- HfAlZn4 [No. 216]: ML-r²SCAN R(550 nm) 63.5 %